Learned estimates of DFT results for real and hypothetical materials (not simulated directly)

crystal, space group, case, functional, result
melilite-type Pr2Be2GeO7, -, -, ML-r²SCAN, hole effective mass 5.3 m₀
Ba1 Na2 Se2 Si1 Te2, "Fmm2, No. 42", -, ML-r²SCAN+rVV10, hole effective mass 0.72 m₀
NiPd3O8, C2/m, carriers: holes, "ML-HSE06 with spin-orbit coupling where it matters, averaged at 300 K, over all directions", ⟨mh*⟩ (HSE06) 2.86 m₀
F2 Se1 Zr1, "P2/m, No. 10", -, ML-r²SCAN+rVV10, hole effective mass 0.68 m₀
TiPdGe, F-43m, carriers: holes, "ML-HSE06 with spin-orbit coupling where it matters, averaged at 300 K, over all directions", ⟨mh*⟩ (HSE06) 1.06 m₀
Ba1 Eu1 H6 Ru1, "P3, No. 143", -, ML-r²SCAN+rVV10, hole effective mass 30.0 m₀
MgInCl3, P63/mmc, -, ML-r²SCAN+rVV10, hole effective mass 1.68 m₀
Ag3 Al1 Ge1 O5, "Pna2_1, No. 33", -, ML-r²SCAN, hole effective mass 4.9 m₀